Machine-learning estimates for known or invented materials (not calculations).

Task: estimate the ML-r²SCAN result for amorphous P75In17Ga8 oxide (remark: a learned potential made the glass).
Answer: static dielectric constant 6.05

Q: What does ML-r2SCAN+rVV10 give for a (20-1) slab of monoclinic Zn5Bi2Te4 (space group P21, monoclinic)?
A: The surface energy per unit area is 0.42 J m-2.

Task: estimate the ML-r2SCAN+rVV10 result for glassy ITZO (In:Zn:Sn = 45:40:15) (remark: a learned potential made the glass).
Answer: ρ 6.45 g/cm3

Q: What does an ML model of a learned potential give for glassy Si35.1La1.1O47.9N16?
A: The ρ is 2.62 g/cm3.

Task: estimate the ML-r²SCAN result for a (001) slab of tetragonal Hf6ZrTi2 (space group P4/n, tetragonal).
Answer: WF 3.63 eV

Task: estimate the ML-r2SCAN+rVV10 result for TbPO4(110) covered by Ti(0001) (remark: this method failed a lab check).
Answer: work of separation W_sep 1.74 J m-2

Task: estimate the ML-HSE06+SOC result for the In0.8125Ga0.1875As0.4375P0.5625–InGaAs (In fraction 0.625) heterointerface grown on GaSb(001) (remark: this method failed a lab check).
Answer: conduction-band offset (In0.625Ga0.375As minus In0.8125Ga0.1875As0.4375P0.5625) -0.23 eV

Task: estimate the ML-r2SCAN with HSE06 band edges result for the point defect Fe(Mg) in orthorhombic Mg3MoN4 (space group Pmn21, orthorhombic) (remark: further charges may be stable).
Answer: E(0/−1) - E_VBM 3.91 eV

Q: What does ML-r2SCAN with HSE06 band edges give for a CaSi/ZnO(0001) Schottky contact (remark: this method failed a lab check)?
A: The Schottky barrier height for electrons is -0.77 eV.

Task: estimate the ML-PBEsol result for orthorhombic Zr5Ge4 (space group Pnma, orthorhombic).
Answer: intrinsic resistivity at 300 K 95 μΩ cm

Task: estimate the ML-r²SCAN result for orthorhombic YCu6Al5 (space group Fddd, orthorhombic).
Answer: plasma energy ħω_p 3.87 eV

Q: What does ML-r²SCAN give for the neutral point defect V(Ag) in orthorhombic silver indium disulfide (silver-rich environment)?
A: The defect formation enthalpy ΔH_f is 1.18 eV.

Q: What does ML-r²SCAN give for Co and Fe on each other's sites in FeCoSi (space group Pnma) (charge: 0)?
A: The formation energy of a close antisite pair is 0.12 eV.

Task: estimate the ML-r2SCAN+rVV10 with HSE06 band edges result for orthorhombic perovskite BaTiO3(100) covered by Sb2Se3(100).
Answer: valence-band offset (Sb2Se3 minus BaTiO3) 1.87 eV

Task: estimate the ML-HSE06 result for Cu3NbO4 (space group P63).
Answer: predicted electronic band gap 2.37 eV

Task: estimate the ML-r²SCAN result for orthorhombic V4GeO8 (space group Pnma, orthorhombic).
Answer: E_f -2.40 eV atom⁻¹